Estimates, from a fitted model

Columns: ML-estimated bandgap [electronvolts]; ML-estimated melting temperature T_m [kelvins]; ML-estimated thermal conductivity κ [W/(m K)]; ML-estimated Debye temperature [K]; ML-estimated Young modulus [GPa]
NaZr2YbO6: 4.0 2300 3.52 500 197
Ta0.9Ti0.1S3 (P21/m): 0.9 1300 2.16 250 61
Na3GdSb2Se8: 1.4 880 0.67 170 28.2
SbTe0.75S0.25I: 1.3 680 0.68 140 26.7
BiSbTeS2: 0.42 920 0.68 190 47.2
Ge3MgRb2Se8: 2.1 870 0.68 170 27.8
In0.18Ga0.82P: 2.2 1500 19.8 410 123
Zn0.09Cd0.91Se: 1.8 1400 3.86 190 45.0